At the ML-r2SCAN level, Rb2Na2PtO6 (space group C2/m) shows a theoretical density of 4.80 g/cm³.
According to ML-r²SCAN+rVV10 and r²SCAN, Na₆TaNbTe₈ (space group #115) has a summed IR intensity ΣI_IR of 1610 km/mol.
According to ML-r2SCAN, La2Zn (space group I4/mmm) has a stiffness coefficient c12 of 18 GPa.
According to ML-r2SCAN, BaScCuGe3 (space group Immm) has a longitudinal sound velocity of 4.60 km s⁻¹.
At the ML-r²SCAN and r²SCAN+rVV10 level, RbCdCl₃ (space group #62) shows a real part of the refractive index of 1.72.
At the ML-r²SCAN+rVV10 with HSE06 band edges level, Pd_Ra in Li₄RaAs₂ (space group #165) (in the growth that favours it most) (remark: further charges may be stable) shows a ΔE_f(q = -1) with the Fermi energy at the VBM of 2.70 eV.
At the ML-DD-r²SCANH with spin-orbit coupling level, CaY₂Se₄ (space group #62) shows an energy by which the lowest direct gap exceeds the band gap with the DD-r2SCANH functional of 0.000 eV.
According to ML-r²SCAN+rVV10, Ba2RhAuP2 (space group P-6m2) has a lowest principal unscreened plasma frequency of 0.42 eV.
At the ML-r2SCAN level, Pd₂FeAl (space group #47) shows a theoretical density of 8.77 g/cm³.
At the ML-r²SCAN+rVV10 level, a (110) slab of MgBeSn₂Sb₄ (space group #82) (from the bulk band edges) shows a conduction band minimum below the vacuum level of 4.28 eV.
At the ML-r²SCAN+rVV10 with HSE06 band edges level, trigonal SiO₂(101̄0)/rhombohedral NaErS₂(101̄4) (remark: 4f levels left out) shows a conduction band offset ΔE_c (positive if lower in NaErS₂) of 1.96 eV.
At the ML-r2SCAN level, Y₂Ti₃Ni (space group #166) shows a √⟨v_F²⟩ of 1.96 ×10⁵ m/s.